According to ML-r2SCAN, the Re3Mg/a-Al2O3 interface (remark: a learned potential made the glass; this method failed a lab check) has an effective work function of the metal on the dielectric of 3.46 eV. According to ML-r2SCAN, Ni3Mn on amorphous HfO2 (remark: a learned potential made the glass; this method failed a lab check) has an effective work function of the metal on the dielectric of 4.27 eV. At the ML-r2SCAN level, crystalline CuRh on amorphous HfO2 with 2 O/nm² between them (remark: a learned potential made the glass; this method failed a lab check) shows an effective work function of the metal on the dielectric of 5.21 eV. According to ML-r2SCAN, the NiZr/a-HfO2 interface (remark: a learned potential made the glass; this method failed a lab check) has an effective work function of the metal on the dielectric of 3.56 eV. According to ML-r2SCAN, the ScMo/a-Al2O3 interface (remark: a learned potential made the glass; this method failed a lab check) has an effective work function of the metal on the dielectric of 3.44 eV. At the ML-r2SCAN level, the Sr/a-HfSiO4 interface (remark: a learned potential made the glass; this method failed a lab check) shows an effective work function of the metal on the dielectric of 3.63 eV. According to ML-r2SCAN, ZrMn on amorphous SiO2 (remark: a learned potential made the glass; this method failed a lab check) has an effective work function of the metal on the dielectric of 3.57 eV. At the ML-r2SCAN level, Ru3Ga on amorphous Al2O3 (remark: a learned potential made the glass; this method failed a lab check) shows an effective work function of the metal on the dielectric of 4.42 eV.